Properties predicted by machine learning for known or invented materials (not simulated directly):

ML-r2SCAN and r2SCAN+rVV10 run on monoclinic Sn₂Cs₄Te₇ (space group C2, #5) finished: static k value = 9.0
ML-r2SCAN and r2SCAN+rVV10 run on triclinic Cu₄B₄TeSe₇ (space group P1, #1) finished: static k value = 9.8
ML-r2SCANh run on monoclinic Sc₃GdO₆ (space group P2₁/m, #11) finished: static k value = 20.0
ML-r2SCAN run on orthorhombic Ra₂SiO₄ (space group Pnma, #62) finished: static k value = 17.0
ML-r2SCAN run on orthorhombic Al₄MgSiP₆ (space group I2₁2₁2₁, #24) finished: static k value = 9.8
ML-r2SCANh run on tetragonal Ag₇V₂Al₂TbSe₈ (space group P-4, #81) finished: static k value = 12.1
ML-r2SCAN run on tetragonal CuCaSF (space group P4/nmm, #129) finished: static k value = 13.8
ML-r2SCAN and r2SCAN+rVV10 run on monoclinic In₅TlS₆ (space group P2₁/m, #11) finished: static k value = 23.7
ML-r2SCAN and r2SCAN+rVV10 run on CsZnP4S12 (space group P-1) finished: static k value = 6.7
ML-r2SCAN run on triclinic calcium arsenate fluoride apatite finished: static k value = 10.4
ML-r2SCAN and r2SCAN+rVV10 run on triclinic Mg₂GeSiP₄ (space group P-1, #2) finished: static k value = 10.3
ML-r2SCAN+U run on monoclinic Mg₃HfSi₂O₉ (space group Pc, #7) finished: static k value = 9.3
ML-r2SCAN+U and HSE06 run on monoclinic Sc₆OF₁₁ (space group Cm, #8) finished: static k value = 10.6
ML-r2SCAN run on CsCaPO4 (space group P21/c) finished: static k value = 7.5
ML-r2SCAN and r2SCAN+rVV10 run on rhombohedral CaI₂ (calcium diiodide) (space group R-3m, #166) finished: static k value = 6.09
ML-r2SCAN and HSE06 run on monoclinic HfTh₂TeW₂O₁₄ (space group P2₁, #4) finished: static k value = 21.4
ML-r2SCAN and r2SCAN+rVV10 run on trigonal YAgP₂Se₆ (space group P-31c, #163) finished: static k value = 11.0
ML-r2SCAN+U+rVV10 and HSE06 run on orthorhombic TiOBr (titanium(III) oxybromide) (space group Pmmn, #59) finished: static k value = 11.1
ML-r2SCAN+U and HSE06 run on orthorhombic Ti₃Zn₂O₈ (space group Pmc2₁, #26) finished: static k value = 39.8
ML-r2SCAN run on orthorhombic Co₂GeO₄ (cobalt orthogermanate) (space group Pnma, #62) finished: static k value = 9.3
ML-r2SCAN and HSE06 run on CuFe2O4 (space group P-1) finished: static k value = 14.4
ML-r2SCAN run on ZnSiO3 (space group C2/c) finished: static k value = 8.4
ML-r2SCAN run on triclinic KNpS₂O₈ (space group P-1, #2) finished: static k value = 9.0
ML-r2SCAN and r2SCAN+rVV10 run on Cs2PuSnBr3Cl7 (space group P-1) finished: static k value = 6.27